Predictions of a model fitted to DFT for materials that may not exist (not calculations):

1. KNb0.25Ta0.75O3/NaTaO3 heterojunction (substrate: KTaO3(001)): an ML model of a dielectric-dependent hybrid+SOC (remark: this method failed a lab check) band offset CBM(second layer) − CBM(first layer) 0.56 eV